Predictions of a model fitted to DFT for materials that may not exist (not simulated directly)

| Formula | Space group | System | Theory | Remark | Result |
|---|---|---|---|---|---|
| CsBrO₃ | P3₁, trigonal | - | ML-DFT-r2SCAN | without LO-TO splitting | highest optical phonon frequency at Γ 830 cm^-1 |
| Na₅WSbSe₂S₆ | Pm, monoclinic | - | ML-r2SCAN and r2SCAN+rVV10 | - | ε_∞ 4.19 |
| PbMnO4 | Cmmm | - | ML-DFT-r2SCAN | - | G 84 GPa |
| K₃Sn(HF₂)F₆ | C2/c, monoclinic | - | ML-DFT-r2SCAN | - | effective mass (holes) 25.7 m_e |
| NaTiFe₅Pt₈ | F-43m, cubic | - | ML-DFT-r2SCAN | - | formation energy -0.39 eV per atom |
| Ba4RhAg2 | C2/m | neutral Ag vacancy, Ag-rich | ML-DFT-r2SCAN | - | formation enthalpy 0.39 eV |
| C₇H₇N₂O₈Pr | P-1, triclinic | temperature: 300 | ML-DFT-r2SCAN | - | κ_L (avg., isotopically pure, 300 K, r2SCAN-BTE) 1.61 W/mK |
| LiAuI₄ bilayer | - | - | ML-r2SCAN+rVV10 | this method failed a lab check | work of adhesion 0.247 J m⁻² |
| amorphous Y70Sc14Zn9Hf7 oxynitride with 23% N | - | - | ML-r2SCAN with HSE06's shift | a learned potential made the glass; this method failed a lab check | predicted Tauc gap energy E_T 3.51 eV |
| Th₂N₂Te | I4/mmm, tetragonal | - | ML-DFT-r2SCAN | - | average electron effective mass 0.85 m_e |
| SiIr₂Te₄(010) surface | P-1, triclinic | - | ML-r2SCAN+rVV10 | - | IP 4.88 eV |
| HfTiMnNiSi₂(001) surface | P2₁/m, monoclinic | - | ML-r2SCAN+rVV10 | - | surface energy 2.68 J m⁻² |